# Approximate values from a learned model

crystal & space group & system & method & result \\
\hline
triclinic Li$_{16}$Zr$_{3}$FeCoS$_{16}$ & P1, no. 1 & (01$\bar{1}$) slab & ML-r2SCAN & γ$_{surf}$ 0.45 J m⁻² \\
orthorhombic Co$_{2}$AlB$_{2}$ & Cmmm, no. 65 & (041) slab & ML-r2SCAN & E$_{ad}$ of O using r²SCAN -1.09 eV \\